Machine-learning estimates, not calculations

[ML-r2SCAN] LiTaO3 in R3c, interstitial zirconium diffusion, rhombohedral, charge +2: rate-limiting migration barrier = 1.9 eV
[ML-r2SCAN] InP in F-43m, diffusing Au interstitials in the +1 charge state, zinc-blende: rate-limiting migration barrier = 0.7 eV
[estimated HSE06] zinc-blende GaP, vacancy-mediated Hf_Ga (V_Ga partner), q = -2: kinetic barrier to long-range diffusion = 2.16 eV
[surrogate r2SCAN] GeO2 in P42/mnm, Al interstitial in the +1 charge state, rutile: migration energy = 1.67 eV
[ML-predicted r2SCAN] SiC, vacancy-mediated As_C (V_C partner) in the +3 charge state, 3C: hopping barrier for long-range diffusion = 5.91 eV
[ML-predicted HSE06] CdTe, Hf(i), q = +4, zinc-blende: kinetic barrier to long-range diffusion = 1.52 eV
[ML-r2SCAN] GaN, vacancy-assisted Cl on N sites (with V_N) carrying total charge +1, wurtzite: kinetic barrier to long-range diffusion = 4.36 eV
[estimated r2SCAN] TiO2 in P42/mnm, interstitial F atoms in charge state -1, rutile: kinetic barrier to long-range diffusion = 0.61 eV